Surrogate-model predictions

We ran estimated r2SCAN on Sb_i(-1) in ZrO2 (P42/nmc) (tetragonal) and found that its migration barrier is 0.9 eV. We ran ML-estimated r2SCAN on the +3 state of the interstitial W atom in SiC (P63mc) (4H) and found that its migration enthalpy is 2.5 eV.